ML-HSE06 + spin-orbit coupling predicts that the InGaSb (12.5% In)/ZnMgSe (12.5% Zn) heterojunction, strained to GaSb (001) (remark: this method failed a lab check) has a hole barrier from the first layer into the second of 2.2 eV. ML-HSE06 + spin-orbit coupling predicts that the InGaAs (6.25% In)/InGaP (37.5% In) heterojunction, strained to GaAs (001) (remark: this method failed a lab check) has a hole barrier from the first layer into the second of 0.5 eV. ML-HSE06 + spin-orbit coupling predicts that the In0.375Al0.0625Ga0.5625As/MgSe heterojunction, strained to MgS0.25Se0.75 (001) (remark: this method failed a lab check) has a hole barrier from the first layer into the second of 1.9 eV. ML-HSE06 + spin-orbit coupling predicts that the ZnSeTe (12.5% Te)/Zn0.9375Cd0.0625S0.125Se0.875 heterojunction, strained to InP (001) (remark: this method failed a lab check) has a hole barrier from the first layer into the second of 0.2 eV. ML-HSE06 + spin-orbit coupling gives GaAs0.5Sb0.5/Hg0.1875Mg0.8125S0.4375Te0.5625 on InP(001) (remark: this method failed a lab check) a hole barrier from the first layer into the second of 1.0 eV. ML-HSE06 + spin-orbit coupling predicts that the In0.1875Al0.125Ga0.6875As0.9375P0.0625/GaPSb (12.5% Sb) heterojunction, strained to In0.6875Al0.3125P (110) (remark: this method failed a lab check) has a hole barrier from the first layer into the second of -0.1 eV. ML-HSE06 + spin-orbit coupling predicts that the GaAsSb (50% Sb)/GaSb heterojunction, strained to InP (001) (remark: this method failed a lab check) has a hole barrier from the first layer into the second of -0.5 eV. ML-HSE06 + spin-orbit coupling predicts that the ZnMgSe (81.25% Zn)/ZnMgSe (87.5% Zn) heterojunction, strained to GaAs (001) (remark: this method failed a lab check) has a hole barrier from the first layer into the second of 0.0 eV. ML-HSE06 + spin-orbit coupling gives the In0.4375Ga0.5625As0.5625P0.4375/GaAs heterojunction, strained to ZnSe0.5Te0.5 (001) (remark: this method failed a lab check) a hole barrier from the first layer into the second of -0.2 eV. ML-HSE06 + spin-orbit coupling gives InAs/Hg0.5Zn0.5Se on GaSb(110) (remark: this method failed a lab check) a hole barrier from the first layer into the second of 0.4 eV. ML-HSE06 + spin-orbit coupling predicts that InAs/In0.125Al0.875As0.3125Sb0.6875 on GaSb(001) (remark: this method failed a lab check) has a hole barrier from the first layer into the second of -0.1 eV. ML-HSE06 + spin-orbit coupling predicts that the In0.625Al0.1875Ga0.1875As/In0.875Ga0.125As0.625P0.375 heterojunction, strained to GaAs0.125Sb0.875 (001) (remark: this method failed a lab check) has a hole barrier from the first layer into the second of 0.1 eV.